Surrogate-model predictions

* hexagonal YGa2(10-11)/orthorhombic YGe3(001) interface: ML-estimated r2SCAN+rVV10 W_sep 1.87 J/m²
* C2/m NbSb2(10-1) on Fm-3m K2Pt(111): ML-estimated r2SCAN+rVV10 (remark: this method failed a lab check: work of separation) W_sep 0.94 J/m²
* hexagonal GaN(10-10)/trigonal La2O2S(01-11) interface: ML-estimated r2SCAN+rVV10 W_sep 1.07 J/m²
* NiAl(110) on NbC(110) (rock salt structure): ML-estimated r2SCAN+rVV10 (remark: this method has passed no lab check, and failed one on pairs that react) W_sep 3.33 J/m²
* Pnma PtGe(011) on Pm-3m TiRu(100): ML-estimated r2SCAN+rVV10 W_sep 3.65 J/m²
* tetragonal CoPt(001)/ε-GaSe(0001) interface: ML-estimated r2SCAN+rVV10 (remark: this method failed a lab check: work of separation) W_sep 0.89 J/m²
* cubic YP(100)/orthorhombic V3B4(001) interface: ML-estimated r2SCAN+rVV10 W_sep 2.42 J/m²
* I41/amd Zr9S2(001) on Fm-3m HfN(100): ML-estimated r2SCAN+rVV10 W_sep 3 J/m²